Compound	Symmetry	Theory	Hyperbolic window width [eV]
hexagonal Y₃AgIn₃Pt₂	P6̄2m, #189	ML-DFT (r2SCAN)	0.002